The (10-10) surface of Sr6Hf3TiO14 in P31 (from the bulk band edges) was studied in ML-DFT-HSE06, where its ionization potential (IP) equals 5.76 eV. Within ML-DFT-HSE06, a (1 1 0)-oriented BaGa3BiPO9 surface in C2/c, no. 15 (from the bulk band edges) is found to have an ionization potential (IP) of 5.47 eV. Within ML-r2SCAN+rVV10, a (0 0 1)-oriented Ba4Zr3S10 surface in I4/mmm, no. 139 (from the bulk band edges) is found to have an ionization potential (IP) of 4.42 eV. Within ML-DFT-HSE06, a (1 1 2)-oriented Cd2SrO3 surface in Immm, no. 71 (from the bulk band edges) is found to have an ionization potential (IP) of 5.09 eV. Within ML-DFT-r2SCAN, a (0 1 0)-oriented BaP2 surface in Cc, no. 9 (from the bulk band edges) is found to have an ionization potential (IP) of 2.95 eV. a (1 2 1)-oriented CdSnO3 surface in Imma, no. 74 (from the bulk band edges) was studied in ML-DFT-HSE06, where its ionization potential (IP) equals 8.02 eV. Within ML-DFT-r2SCAN, a (1 0 1)-oriented Y5W2O12 surface in C2/m, no. 12 (from the bulk band edges) is found to have an ionization potential (IP) of 3.93 eV. Within ML-r2SCAN+rVV10, a (2 1 2)-oriented AgGa5Se8 surface in P-42m, no. 111 (from the bulk band edges) is found to have an ionization potential (IP) of 5.64 eV. a (1 0 1)-oriented AgMg2InSe4 surface in I-42m, no. 121 (from the bulk band edges) was studied in ML-DFT-HSE06, where its ionization potential (IP) equals 6.42 eV. Within ML-r2SCAN+U, a (1 0 3)-oriented Sr3Mn2O6 surface in I4/mmm, no. 139 (from the bulk band edges) is found to have an ionization potential (IP) of 3.53 eV. Within ML-DFT-HSE06, a (0 0 1)-oriented KZn2Br5 surface in P21/m, no. 11 (from the bulk band edges) is found to have an ionization potential (IP) of 7.19 eV. a (01-12)-oriented FeGaO3 surface in R-3c, no. 167 (from the bulk band edges) was studied in ML-r2SCAN+U, where its ionization potential (IP) equals 6.62 eV.